Machine-learning estimates, not calculations

compound & method & remark & work of separation [J/m²] \\
\hline
Pnma Co$_{2}$Si(001) on P6/mmm NbAu$_{2}$(10$\bar{1}$0) & estimated r²SCAN+rVV10 & - & 4.41 \\
fluorite-type CeO$_{2}$(111)/Ag(001) interface & estimated r²SCAN+rVV10 & this method failed a lab check: a work of adhesion's change between two substrates & 0.93 \\
Im$\bar{3}$m W(100) on P2$_{1}$/c La$_{2}$SiO$_{5}$(010) & estimated r²SCAN+rVV10 & this method failed a lab check: work of separation & 1.59 \\
P6/mmm VB$_{2}$(10$\bar{1}$1) on I4/mmm Y$_{2}$BiO$_{2}$(101) & estimated r²SCAN+rVV10 & - & 1.19 \\
Fm$\bar{3}$m YSe(100) on Pca2$_{1}$ CoAsS(100) & estimated r²SCAN+rVV10 & this method failed a lab check: work of separation & 2.06 \\
P$\bar{3}$m1 Co$_{2}$AlSi$_{2}$(0001) on Fm$\bar{3}$m HoN(100) & estimated r²SCAN+rVV10 & this method failed a lab check: work of separation & 1.84 \\
Pm$\bar{3}$m LaZn(110) on P4/mmm PdHg(101) & estimated r²SCAN+rVV10 & - & 2.19 \\
Zr-ended aluminium diboride-type ZrB$_{2}$(0001)/Os(0001) interface & estimated r²SCAN+rVV10 & this method has passed no lab check, and failed one on pairs that react & 5.55 \\
P6$_{3}$/mmc Zn(0001) on P2$_{1}$2$_{1}$2 Pd$_{7}$Se$_{4}$(010) & estimated r²SCAN+rVV10 & - & 2.19 \\
P63cm YInO3(10-10) on Pnnm CaCl2(100) & estimated r²SCAN+rVV10 & - & 0.66 \\
Pm$\bar{3}$m YZn(110) on P$\bar{1}$ HfZrO$_{4}$(001) [baddeleyite (001)] & estimated r²SCAN+rVV10 & this method failed a lab check: work of separation & 2.06 \\
P6$_{3}$/mmc Ti$_{3}$SiC$_{2}$(0001) on Pnnm CuSe$_{2}$(010) & estimated r²SCAN+rVV10 & - & 4.08 \\